Properties predicted by machine learning for real and hypothetical materials

Task: estimate the ML-r²SCAN with HSE06 band edges result for hydrogen in an interstitial position in InY₃O₆ (R3̄, rhombohedral) (optimal growth conditions for forming the defect) (remark: further charges may be stable).
Answer: formation energy with Fermi level in mid gap 0.9 eV

Task: estimate the ML-r²SCAN+rVV10 with HSE06 band edges result for a gadolinium dopant on a mercury site in HgS (F4̄3m, cubic) (optimal growth conditions for forming the defect) (remark: further charges may be stable).
Answer: formation energy with Fermi level in mid gap 0.3 eV

Q: What does ML-r²SCAN+rVV10 with HSE06 band edges give for a copper dopant on a cadmium site in Cd₄TeSeS₂ (I4̄2m, tetragonal) (optimal growth conditions for forming the defect) (remark: further charges may be stable)?
A: The formation energy with Fermi level in mid gap is 0.6 eV.

Q: What does ML-r²SCAN with HSE06 band edges give for an antimony dopant on a germanium site in trigonal K₂GeF₆ (optimal growth conditions for forming the defect) (remark: further charges may be stable)?
A: The formation energy with Fermi level in mid gap is -0.4 eV.